Machine-learning estimates, not calculations

Ru₇B₃(0001) (P6₃mc) with a LaMg₃(100) (Fm3̄m) overlayer was studied in ML-predicted r2SCAN+rVV10, where its work of interfacial separation equals 3.7 J/m².
Within ML-predicted r2SCAN+rVV10, Li₂Te(111) (Fm3̄m) with a Ga₂AsP(001) (P4̄m2) [zincblende (100)] overlayer is found to have a work of interfacial separation of 0.6 J/m².
Within ML-predicted r2SCAN+rVV10, YGe(111) (Cmcm) with a SrNbO₃(010) (Pnma) overlayer is found to have a work of interfacial separation of 1.8 J/m².
Within ML-predicted r2SCAN+rVV10, Sr₂Ge(001) (Pnma) with a Mg(101̄1) (P6₃/mmc) overlayer (remark: this method failed a lab check: work of separation) is found to have a work of interfacial separation of 0.9 J/m².
the Pb(001)/pseudobrookite-structured Ta₃N₅(110) interface was studied in ML-predicted r2SCAN+rVV10 (remark: this method failed its lab check), where its work of separation (WoS) equals 0.6 J/m².
Na₂PtO₂(011) (Immm) with a ScSi(001) (Cmcm) overlayer was studied in ML-predicted r2SCAN+rVV10 (remark: this method failed a lab check: work of separation), where its work of interfacial separation equals 0.8 J/m².
NbSe₃(101̄) (P2₁/m) with a Co₂FeAl(111) (Fm3̄m) overlayer was studied in ML-predicted r2SCAN+rVV10, where its work of interfacial separation equals 1.8 J/m².
Within ML-predicted r2SCAN+rVV10, LaPt₂(110) (Fd3̄m) with a Rh(100) (Fm3̄m) overlayer is found to have a work of interfacial separation of 4 J/m².
Within ML-predicted r2SCAN+rVV10, ScAl₃N₄(010) (Cm) [wurtzite (11-20)] with a SrAg₅(0001) (P6/mmm) overlayer (remark: this method failed a lab check: work of separation) is found to have a work of interfacial separation of 1.2 J/m².
P4/mmm BaNb7O9(001) on P63mc CuI(10-10) was studied in ML-predicted r2SCAN+rVV10 (remark: this method failed a lab check: work of separation), where its work of interfacial separation equals 0.6 J/m².
Within ML-predicted r2SCAN+rVV10, I4/mmm Ba4As2O(001) on I4/mmm Ba2ZrS4(001) is found to have a work of interfacial separation of 0.9 J/m².
Within ML-predicted r2SCAN+rVV10, BaSi₂O₅(100) (Pnma) with a Ga(100) (Cmce) overlayer (remark: this method failed a lab check: work of separation) is found to have a work of interfacial separation of 0.5 J/m².